CaPdF4 (space group I4/mcm, no. 140), neutral Pd vacancy defect, Pd-rich
functional: ML-r2SCAN
formation energy: 2.56 eV